rhombohedral MgSiO<sub>3</sub> (R-3, no. 148), Sb interstitial defect, growth conditions giving the lowest defect formation energy; ML-r2SCAN with HSE06 band edges (remark: further charges may be stable); formation energy ΔE<sub>f</sub> with the Fermi level at the center of the bandgap: 8.15 eV
tetragonal AlCd<sub>2</sub>AgS<sub>4</sub> (I-42m, no. 121), S vacancy defect, growth conditions giving the lowest defect formation energy; ML-r2SCAN with HSE06 band edges (remark: further charges may be stable); formation energy ΔE<sub>f</sub> with the Fermi level at the center of the bandgap: 2.26 eV
triclinic TiNa<sub>4</sub>O<sub>4</sub> (P-1, no. 2), Na self-interstitial, growth conditions giving the lowest defect formation energy; ML-r2SCAN with HSE06 band edges (remark: further charges may be stable); formation energy ΔE<sub>f</sub> with the Fermi level at the center of the bandgap: -0.79 eV
BeGeN2 (I-42d), Ga on Ge's site; an ML model of the study of a defect (r2SCAN, against HSE06's band edges, with one trapped carrier's self-interaction removed) (remark: further charges may be stable); defect formation energy at mid-gap under the most favorable growth conditions: 0.63 eV
orthorhombic ordered Sc<sub>0.25</sub>Ga<sub>0.75</sub>N (Cmmm, no. 65), Cu interstitial defect; an ML model of the study of a defect (r2SCAN, against HSE06's band edges) (remark: further charges may be stable); defect formation energy at mid-gap under the most favorable growth conditions: 3.34 eV
monoclinic CdP<sub>4</sub> (P2<sub>1</sub>/c, no. 14), B at the P position, growth conditions giving the lowest defect formation energy; ML-r2SCAN with HSE06 band edges (remark: further charges may be stable); formation energy ΔE<sub>f</sub> with the Fermi level at the center of the bandgap: 1.45 eV
orthorhombic Lu<sub>3</sub>O<sub>4</sub>F (Cmcm, no. 63), F on the O site, growth conditions giving the lowest defect formation energy; ML-r2SCAN with HSE06 band edges (remark: further charges may be stable); formation energy ΔE<sub>f</sub> with the Fermi level at the center of the bandgap: -1.22 eV
majindeite (Mo<sub>3</sub>Mg<sub>2</sub>O<sub>8</sub>), Mn at the Mg position, growth conditions giving the lowest defect formation energy; ML-r2SCAN with HSE06 band edges (remark: further charges may be stable); formation energy ΔE<sub>f</sub> with the Fermi level at the center of the bandgap: 0.04 eV
tetragonal ordered Ge<sub>0.5</sub>Si<sub>0.5</sub>O<sub>2</sub> (I4<sub>1</sub>/a, no. 88), Ge on the Si site, growth conditions giving the lowest defect formation energy; ML-r2SCAN with HSE06 band edges (remark: further charges may be stable); formation energy ΔE<sub>f</sub> with the Fermi level at the center of the bandgap: 0.17 eV
triclinic Zr<sub>3</sub>La<sub>4</sub>O<sub>12</sub> (P1, no. 1), Fe at the Zr position, growth conditions giving the lowest defect formation energy; ML-r2SCAN with HSE06 band edges (remark: further charges may be stable); formation energy ΔE<sub>f</sub> with the Fermi level at the center of the bandgap: 0.61 eV
tetragonal WLa<sub>2</sub>O<sub>6</sub> (I4<sub>1</sub>/acd, no. 142), N at the O position; an ML model of the study of a defect (r2SCAN, against HSE06's band edges, with one trapped carrier's self-interaction removed) (remark: further charges may be stable); defect formation energy at mid-gap under the most favorable growth conditions: 1.60 eV
tetragonal Lu<sub>2</sub>TeO<sub>6</sub> (P4<sub>2</sub>/mnm, no. 136), Pd interstitial defect; an ML model of the study of a defect (r2SCAN, against HSE06's band edges) (remark: further charges may be stable); defect formation energy at mid-gap under the most favorable growth conditions: 3.29 eV
monoclinic CdAg<sub>2</sub>SiTe<sub>3</sub>S (Cm, no. 8), C at the Te position; an ML model of the study of a defect (r2SCAN+rVV10, against HSE06's band edges) (remark: further charges may be stable); defect formation energy at mid-gap under the most favorable growth conditions: 3.88 eV
hexagonal GaN (P6<sub>3</sub>mc, no. 186), Mg at the Ga position, growth conditions giving the lowest defect formation energy; ML-r2SCAN with HSE06 band edges (remark: further charges may be stable); formation energy ΔE<sub>f</sub> with the Fermi level at the center of the bandgap: 0.83 eV
hexagonal ScCuO<sub>2</sub> (P6<sub>3</sub>/mmc, no. 194), F at the O position, growth conditions giving the lowest defect formation energy; ML-r2SCAN with HSE06 band edges (remark: further charges may be stable); formation energy ΔE<sub>f</sub> with the Fermi level at the center of the bandgap: 2.18 eV
DyVO4 (I41/a), interstitial H; an ML model of the study of a defect (r2SCAN, against HSE06's band edges) (remark: further charges may be stable); defect formation energy at mid-gap under the most favorable growth conditions: 0.37 eV
orthorhombic Zn<sub>2</sub>MgS<sub>3</sub> (Imm2, no. 44), Ga at the Mg position, growth conditions giving the lowest defect formation energy; ML-r2SCAN with HSE06 band edges (remark: further charges may be stable); formation energy ΔE<sub>f</sub> with the Fermi level at the center of the bandgap: -0.28 eV
orthorhombic Cd<sub>3</sub>TeS<sub>2</sub> (Fdd2, no. 43), H interstitial defect, growth conditions giving the lowest defect formation energy; ML-r2SCAN+rVV10 with HSE06 band edges (remark: further charges may be stable); formation energy ΔE<sub>f</sub> with the Fermi level at the center of the bandgap: 1.30 eV
hexagonal Al<sub>3</sub>ScC<sub>3</sub> (P6<sub>3</sub>/mmc, no. 194), Al vacancy defect, growth conditions giving the lowest defect formation energy; ML-r2SCAN with HSE06 band edges (remark: further charges may be stable); formation energy ΔE<sub>f</sub> with the Fermi level at the center of the bandgap: 3.64 eV
monoclinic MgCa<sub>3</sub>SeS<sub>3</sub> (P2<sub>1</sub>, no. 4), S vacancy defect, growth conditions giving the lowest defect formation energy; ML-r2SCAN+rVV10 with HSE06 band edges (remark: further charges may be stable); formation energy ΔE<sub>f</sub> with the Fermi level at the center of the bandgap: 0.32 eV
Ca2Ge (Pnma), Al on Ge's site, in the growth that favours it most; ML-r2SCAN with HSE06 band edges (remark: further charges may be stable); formation energy ΔE<sub>f</sub> with the Fermi level at the center of the bandgap: 0.35 eV
orthorhombic CsSi<sub>27</sub>Sb<sub>3</sub> (Cmmm, no. 65), Sb vacancy defect, growth conditions giving the lowest defect formation energy; ML-r2SCAN with HSE06 band edges (remark: further charges may be stable); formation energy ΔE<sub>f</sub> with the Fermi level at the center of the bandgap: 2.09 eV
rhombohedral ordered Hg<sub>0.5</sub>Cd<sub>0.5</sub>Se<sub>0.5</sub>S<sub>0.5</sub> (R3m, no. 160), Li at the Cd position, growth conditions giving the lowest defect formation energy; ML-r2SCAN+rVV10 with HSE06 band edges (remark: further charges may be stable); formation energy ΔE<sub>f</sub> with the Fermi level at the center of the bandgap: 0.36 eV